Estimates, from a fitted model

For each compound: ML-estimated elastic modulus E [GPa]; ML-estimated compression modulus [gigapascals]
Ni<sub>5</sub>Si 238 206
SmAl0.95Ga0.1Ge0.96 (samarium aluminum gallium germanide) 128 84
Mn0.261Ti0.609Te0.0967Pd0.3333 143 143
Na<sub>2</sub>Be<sub>3</sub>S<sub>4</sub> 68 45.4
Nb<sub>0.9</sub>W<sub>0.1</sub>C (Fm-3m, no. 225) 490 312
AgCdInSe3 38.6 47.2
Mn<sub>2</sub>C<sub>3</sub> 232 168
Al<sub>4</sub>Rh<sub>9</sub> 227 215
Al<sub>4</sub>Ti<sub>9</sub> 151 111
ZrMg<sub>5</sub> 69 49.1
Fe<sub>0.96</sub>Ni<sub>0.04</sub> 194 155
CrNiIr 327 236
NaEuY6S11 (sodium europium yttrium sulfide) 79 73
Sc3Sn2 125 76
F 8.9 4.01
Nb<sub>3.9</sub>Ge<sub>0.1</sub> 93 179
Ta<sub>0.79</sub>V<sub>0.21</sub>C 504 329
Ba<sub>0.42</sub>Ni<sub>4</sub>Sb<sub>9.7</sub>Sn<sub>2.3</sub> (Im-3, no. 204) 106 78
NbN<sub>0.9604</sub>O<sub>0.0196</sub> 392 292
Ce5Ge0.2Sn2.8 68 49.2
Fe<sub>6</sub>Ag<sub>16</sub>Sn<sub>7</sub> 86 97
Hf<sub>0.91</sub>Zr<sub>0.09</sub>C 439 240
P-6m2 MoC 567 357
ZnInAgSe<sub>3</sub> 48.9 51